Surrogate-model predictions

ML-estimated HSE06 predicts that zirconium on the gallium site beside substitutional silicon on the gallium sublattice in wurtzite GaN (space group P63mc) has a complex binding energy with E_F at the valence band's top of -0.38 eV. surrogate HSE06 gives the nearest-neighbour pair of Cu on the Hf sublattice and one C atom in place of a host O atom in polar orthorhombic HfO2 (space group Pca21) a binding energy of the pair in charge state 0 of 3.83 eV.